Learned estimates of DFT results for possibly hypothetical materials.

With ML-r2SCAN, we obtain for Hg/Zn site exchange in HgZn2Se3 in Cc (charge: 0) an energy to exchange two nearby atoms of 0.0 eV.
With ML-r2SCAN, we obtain for Ti/Ge site exchange in TiZnGe in I4/mmm (charge: 0) an energy to exchange two nearby atoms of 2.8 eV.
Calculations on Tl/Na site exchange in K2NaTlAs2 in Ibam (charge: 0) with ML-r2SCAN+rVV10 yield an energy to exchange two nearby atoms of 0.6 eV.
Calculations on Cu and Re on each other's sites in ReCu63 in Fm-3m (charge: 0) with ML-r2SCAN yield an energy to exchange two nearby atoms of 0.0 eV.
Calculations on Al/In site exchange in InAl3Sb4 in P-43m (charge: 0) with ML-r2SCAN yield an energy to exchange two nearby atoms of -0.1 eV.
With ML-r2SCAN, we obtain for Sb/In site exchange in Ca5In2Sb2P4 in Pbam (charge: 0) an energy to exchange two nearby atoms of 1.7 eV.
With ML-r2SCAN, we obtain for Pd/Ta site exchange in Ta8PdCu in R-3m (charge: 0) an energy to exchange two nearby atoms of 0.2 eV.
With ML-r2SCAN, we obtain for Zn/Hf site exchange in Hf3Zn2C in P4_132 (charge: 0) an energy to exchange two nearby atoms of 2.7 eV.
Calculations on Mn and Ti on each other's sites in TiWMn2 in Fm-3m (charge: 0) with ML-r2SCAN yield an energy to exchange two nearby atoms of 1.4 eV.
Calculations on Be/Hf site exchange in HfTiBe2Zn2Rh3 in P6/mmm (charge: 0) with ML-r2SCAN yield an energy to exchange two nearby atoms of 1.8 eV.
With ML-r2SCAN, we obtain for Ge/Sc site exchange in ScGe2 in Cmcm (charge: 0) an energy to exchange two nearby atoms of 2.8 eV.
With ML-r2SCAN, we obtain for Ir/Ca site exchange in Ca4IrO6 in R-3c (charge: 0) an energy to exchange two nearby atoms of 2.5 eV.
With ML-r2SCAN, we obtain for Zr and Ba on each other's sites in BaCaHfZrO6 in F-43m (charge: 0) an energy to exchange two nearby atoms of 4.5 eV.
Calculations on In/Ni site exchange in Ni2In3 in P-3m1 (charge: 0) with ML-r2SCAN yield an energy to exchange two nearby atoms of 2.2 eV.
Calculations on K/Mo site exchange in K4MoO4 in P-42_1c (charge: 0) with ML-r2SCAN yield an energy to exchange two nearby atoms of 3.8 eV.
Calculations on In/As site exchange in InAsO4 in C2/m (charge: 0) with ML-r2SCAN yield an energy to exchange two nearby atoms of 3.4 eV.
Calculations on S/Ti site exchange in TiS2 in P6/mmm (charge: 0) with ML-r2SCAN yield an energy to exchange two nearby atoms of 5.1 eV.
Calculations on Al/V site exchange in VFe4Al3 in P4/mmm (charge: 0) with ML-r2SCAN yield an energy to exchange two nearby atoms of 0.2 eV.
Calculations on Si/Rh site exchange in SrY3Si4Rh4 in Immm (charge: 0) with ML-r2SCAN yield an energy to exchange two nearby atoms of 1.4 eV.
Calculations on La and Ta on each other's sites in LaTaO4 in C2 (charge: 0) with ML-r2SCAN yield an energy to exchange two nearby atoms of 3.2 eV.
With ML-r2SCAN, we obtain for Sr/Zn site exchange in SrZn2Ge3As6 in R-3 (charge: 0) an energy to exchange two nearby atoms of 2.5 eV.
With ML-r2SCAN, we obtain for Zn/Te site exchange in Zn5Te3Se2 in P-42_1c (charge: 0) an energy to exchange two nearby atoms of 5.1 eV.
With ML-r2SCAN, we obtain for Co and Ru on each other's sites in CoRu2S4 in Fd-3m (charge: 0) an energy to exchange two nearby atoms of 0.6 eV.
With ML-r2SCAN+rVV10, we obtain for Al/In site exchange in Ag2InAlTe4 in I-4 (charge: 0) an energy to exchange two nearby atoms of 0.1 eV.
With ML-r2SCAN, we obtain for Ir/Bi site exchange in BiIrO3 in P2_1/m (charge: 0) an energy to exchange two nearby atoms of 2.9 eV.
With ML-r2SCAN, we obtain for Hf/Si site exchange in Cu2HfSi in Cmcm (charge: 0) an energy to exchange two nearby atoms of 3.3 eV.
With ML-r2SCAN, we obtain for Ta/P site exchange in TaPO5 in P2_1/c (charge: 0) an energy to exchange two nearby atoms of 2.7 eV.
With ML-r2SCAN, we obtain for H/C site exchange in C10H20MoN2O2 in P-1 (charge: 0) an energy to exchange two nearby atoms of 0.6 eV.
With ML-r2SCAN, we obtain for F and O on each other's sites in Ca5(PO4)3F in P63/m (charge: 0) an energy to exchange two nearby atoms of 2.7 eV.
With ML-r2SCAN+rVV10, we obtain for As/Te site exchange in SiAsTe3 in P-31m (charge: 0) an energy to exchange two nearby atoms of 0.6 eV.
With ML-r2SCAN, we obtain for In and Sc on each other's sites in ScIn3 in Pm-3m (charge: 0) an energy to exchange two nearby atoms of 1.7 eV.
Calculations on Cu/Sc site exchange in Sc3Cu2Ga3 in Cmcm (charge: 0) with ML-r2SCAN yield an energy to exchange two nearby atoms of 1.8 eV.